| Formula | Symmetry | Method | ΔEf [eV atom⁻¹] |
|---|---|---|---|
| NaAlH4 | I41/a, #88 | ML-r2SCAN+rVV10 | -0.22 |